Predictions of a model fitted to DFT for real and hypothetical materials (not simulated directly):

Ba₅O₉Pd₂ [P321, trigonal] by ML-r2SCAN -> splitting between the lowest and second-lowest conduction bands 0.00 eV